Estimated by a model fitted to DFT

* alpha-quartz GeO2 [P3_121, no. 152], S–Y complex (SO–YGe): ML-estimated HSE06 pair binding energy (neutral pair from neutral constituents, positive = bound) 1.45 eV
* low quartz (SiO2), F–Li complex (F_O–Li_i): ML-predicted HSE06 pair binding energy (EF at the CBM, positive = bound) -0.03 eV
* 4H-SiC [P63mc], La on Si's site next to Ti on Si's site: ML-estimated HSE06 (remark: shallow levels aren't counted) transition level ε(0/−1) measured from the VBM 1.05 eV
* 2H-MoS2, Be–Cl complex (BeMo–ClS): ML-predicted HSE06 pair binding energy (Be_Mo′′ + Cl_S^{•} ⇌ (Be_Mo-Cl_S)′, positive = bound) 1.67 eV
* wurtzite GaN [P63mc], Mn on Ga's site next to Zn on Ga's site: ML-predicted HSE06 pair binding energy (Mn_Ga′ + Zn_Ga′ ⇌ (Mn_Ga-Zn_Ga)′′, positive = bound) -0.48 eV
* o-HfO2 [Pca2_1, no. 29], Te–Te complex (TeO–TeO): ML-predicted HSE06 pair binding energy (Te_O′′ + Te_O^{×} ⇌ (Te_O-Te_O)′′, positive = bound) 1.09 eV
* ZnO, Hf–vacancy complex (HfZn–VZn): ML-predicted HSE06 pair binding energy (EF at the CBM, positive = bound) 2.23 eV
* C [Fd-3m], interstitial N next to interstitial N: estimated HSE06 (remark: shallow levels aren't counted) transition level ε(+1/0) measured from the VBM 1.05 eV
* wurtzite BeO [P63mc], Ga on Be's site next to interstitial vanadium (V, which isn't a vacancy): ML-predicted HSE06 pair binding energy (neutral pair from neutral constituents, positive = bound) 2.92 eV
* cubic Sc2O3 [Ia-3], In on Sc's site next to In on Sc's site: ML-HSE06 pair binding energy (In_Sc^{×} + In_Sc^{•} ⇌ (In_Sc-In_Sc)^{•}, positive = bound) 0.08 eV
* rock-salt TiC, vacancy-assisted diffusion of substitutional Hf on C sites: surrogate r²SCAN migration barrier 4.8 eV
* β-Ga2O3, vacancy-assisted diffusion of substitutional Ni on Ga sites, -3 charge state: ML-predicted r²SCAN migration barrier 1.8 eV
* HfZrO4 [Pc], I on O's site next to Sc on Hf's site, an ordered alloy: estimated HSE06 pair binding energy (I_O^{•••} + Sc_Hf^{•} ⇌ (I_O-Sc_Hf)^{••••}, positive = bound) 1.77 eV
* hexagonal BN, Al–Ni complex (Al_B–Ni_i): surrogate HSE06 pair binding energy (Al_B^{×} + Ni_i^{×} ⇌ (Al_B-Ni_i)^{×}, positive = bound) 0.9 eV
* tungstenite (WS2) [P6_3/mmc, no. 194], Te–Cl complex (Te_S–Cl_i): ML-predicted HSE06 pair binding energy (EF at the CBM, positive = bound) 0.06 eV
* zircon-type HfSiO4, Mo hopping between interstitial positions, +1 charge state: estimated HSE06 migration barrier 0.94 eV
* cubic CeO2, In–vacancy complex (InCe–VO): ML-predicted HSE06 (remark: shallow levels aren't counted) transition level ε(+1/−1) measured down from the CBM 0.65 eV
* bcc Ta, F hopping between interstitial positions: estimated r²SCAN migration barrier 0.81 eV
* ordered zinc-blende Si0.5Ge0.5, La hopping between interstitial positions, +1 charge state: ML-estimated r²SCAN migration barrier 1.69 eV
* β-Si3N4, Mn hopping between interstitial positions, +1 charge state: ML-predicted HSE06 migration barrier 0.21 eV
* theta-Al2O3 [C2/m, no. 12], Zn–vacancy complex (ZnAl–VAl): surrogate HSE06 (remark: shallow levels aren't counted) transition level ε(+1/0) measured from the VBM 0.67 eV
* zinc-blende InP [F-43m], P on In's site next to Ta on In's site: ML-estimated HSE06 (remark: shallow levels aren't counted) transition level ε(+2/+1) measured down from the CBM 0.42 eV
* CaF2 [Fm-3m, no. 225], Ta–vacancy complex (TaCa–VF): estimated HSE06 pair binding energy (Ta_Ca^{•••} + V_F^{•} ⇌ (Ta_Ca-V_F)^{••••}, positive = bound) -1.08 eV
* m-ZrO2, Al–Cu complex (Al_Zr–Cu_i): surrogate HSE06 (remark: shallow levels aren't counted) transition level ε(+2/+1) measured from the VBM 0.77 eV
* Si, F–Mn complex (F_i–Mn_i): ML-HSE06 pair binding energy (F_i^{•} + Mn_i^{•} ⇌ (F_i-Mn_i)^{••}, positive = bound) 0.39 eV
* CdTe, Ar hopping between interstitial positions, neutral: ML-estimated r²SCAN migration barrier 0.74 eV
* rhombohedral YOF, Ru hopping between interstitial positions, +1 charge state: ML-predicted r²SCAN migration barrier 2.12 eV
* tetragonal SnO, W hopping between interstitial positions, +1 charge state: ML-HSE06 migration barrier 1.22 eV
* TaC [Fm-3m], P migration by the vacancy mechanism, rock-salt, on C's site, paired with a vacancy of C: ML-predicted r²SCAN migration barrier 3.91 eV
* cassiterite (SnO2), vacancy–C complex (V_O–C_i): ML-predicted HSE06 (remark: shallow levels aren't counted) transition level ε(+2/+1) measured from the VBM 2.45 eV
* Ge, Al–Zn complex (AlGe–ZnGe): ML-estimated HSE06 pair binding energy (Al_Ge′ + Zn_Ge′′ + 2 h⁺ ⇌ (Al_Ge-Zn_Ge)′, positive = bound) -0.13 eV
* MgO, F–N complex (F_i–N_i): ML-predicted HSE06 (remark: shallow levels aren't counted) transition level ε(+2/+1) measured from the VBM 1.07 eV